Estimated by a model fitted to DFT

1. ScPt(111)/monoclinic MoO2(10-1) interface: estimated r2SCAN+rVV10 work of separation 2.4 J/m²
2. ZrTe(11-20)/LiTaO3(11-20) interface: estimated r2SCAN+rVV10 (remark: this method failed a lab check: work of separation) work of separation 1.3 J/m²
3. Si3Ge(110) [diamond structure (100)]/VFeSb(100) interface: estimated r2SCAN+rVV10 work of separation 3.1 J/m²
4. Au(111) on MgTiO3(0001) (ilmenite structure): estimated r2SCAN+rVV10 (remark: this method failed a lab check: a work of adhesion's change between two substrates) work of separation 0.8 J/m²